α-Ga2O3(0001)–Cu interface by ML-r2SCAN with HSE06 band edges (remark: this method failed a lab check) -> Schottky barrier Φn 1.62 eV
Si(111)–YIr interface by ML-r2SCAN with HSE06 band edges (remark: this method failed a lab check) -> Schottky barrier Φn 0.33 eV
ZnS(110)–ZrNi2Si2 interface by ML-r2SCAN with HSE06 band edges (remark: this method failed a lab check) -> Schottky barrier Φn 1.37 eV
CdTe(001)–Ti2Ga interface by ML-r2SCAN with HSE06 band edges (remark: this method failed a lab check) -> Schottky barrier Φn 0.42 eV
diamond(111)–BePd interface by ML-r2SCAN with HSE06 band edges (remark: this method failed a lab check) -> Schottky barrier Φn 4.38 eV
AlGaN2(0001)–Ti3Pd5 interface by ML-r2SCAN with HSE06 band edges (remark: this method failed a lab check) -> Schottky barrier Φn 1.28 eV
ZnO(10-10)–YH2 interface by ML-r2SCAN with HSE06 band edges (remark: this method failed a lab check) -> Schottky barrier Φn -0.21 eV
CaGe2 on ZnO(0001) by ML-r2SCAN with HSE06 band edges (remark: this method failed a lab check) -> Schottky barrier Φn -0.32 eV
Ni5Ga3 on 4H-SiC(000-1) by ML-r2SCAN with HSE06 band edges (remark: this method failed a lab check) -> Schottky barrier Φn 1.20 eV
3C-SiC(110)–TiPt8 interface by ML-r2SCAN with HSE06 band edges (remark: this method failed a lab check) -> Schottky barrier Φn 0.65 eV
Ga2AsSb(110)–CaBi2 interface by ML-r2SCAN with HSE06 band edges (remark: this method failed a lab check) -> Schottky barrier Φn 0.16 eV
VCo2Ga on Ge(110) by ML-r2SCAN with HSE06 band edges (remark: this method failed a lab check) -> Schottky barrier Φn 0.47 eV